Surrogate-model predictions

We ran ML-estimated DFT-HSE06 on vanadium hopping between interstitial positions in wurtzite beryllia (P6$_3$mc) (singly positive) and found that its migration barrier is 1.56 eV.

When a Co–Cu defect pair ($\mathrm{Co_{i}}$–$\mathrm{Cu_{Zn}}$) in ZnO (zinc(II) oxide) is calculated with ML-estimated DFT-HSE06 (remark: shallow levels aren't counted), the transition level above valence band (+1/0) is 1.93 eV.

We ran estimated DFT-HSE06 on a pair made of boron at the copper position and germanium at the copper position in Cu$_2$O (Pn-3m, No. 224) and found that its binding energy (positive if they attract) (B_Cu(+2) + Ge_Cu(+1) → B_Cu–Ge_Cu(+3)) is -0.87 eV.

When Sn on In's site next to interstitial K in bixbyite In2O3 (Ia-3) is calculated with ML-DFT-HSE06, the binding energy (positive if they attract) (Fermi level at the conduction band's bottom) is -0.32 eV.